Output of a DFT surrogate for real and hypothetical materials (not first-principles results).

Calculations on Tl₂OTe₂ (Pnma) with ML-hybrid DFT (HSE06) yield a high-frequency dielectric constant ε∞ of 12.2.
With ML-DFT (r2SCAN), we obtain for Ga₂Al₂As₂O₉ (P-1) a modulus of rigidity (G) of 52 GPa.
Calculations on DyReB₄ (Pbam) with ML-DFT (r2SCAN) yield a modulus of rigidity (G) of 205 GPa.
With ML-DFT (r2SCAN), we obtain for Hf₃Ga₄GeO₁₃ (Cm) (remark: without LO-TO splitting) a highest optical phonon frequency at Γ of 813 cm⁻¹.
With ML-hybrid DFT (HSE06), we obtain for La2ZnO4 (I4/mmm) a high-frequency dielectric constant ε∞ of 4.40.
With ML-hybrid DFT (HSE06), we obtain for Fe on V's site in Ag3VSe3S (R3m) (remark: further charges may be stable) an acceptor ionization energy (-1/0) of 0.27 eV.
With ML-r²SCAN+rVV10, we obtain for the (110) surface of Ga5Sb4P (I-4) a surface energy per unit area of 0.74 J/m².
With ML-r²SCAN+rVV10, we obtain for a (11-1)-oriented Be₂CdAg₆P₆S₁₈ surface (P1) a surface energy per unit area of 0.39 J/m².
With ML-r²SCAN with HSE06 band edges, we obtain for a Mg_{Al} center in AlN (aluminium nitride) (Fm-3m) (under the most favorable growth conditions for the defect) (remark: further charges may be stable) a defect formation energy E^f for a mid-gap Fermi level of -1.04 eV.
With ML-DFT (r2SCAN), we obtain for Ti₂AuNi (Pnma) a modulus of rigidity (G) of 50 GPa.
Calculations on Mg migration by the interstitial mechanism in Ca6Mg16N (Im-3m) (path: the easiest) with ML-r²SCAN on a learned potential's paths yield an Em of 0.28 eV.
Calculations on a (112)-oriented BaPd₂In₅ surface (Immm) with ML-DFT (r2SCAN) yield an electron work function of 3.81 eV.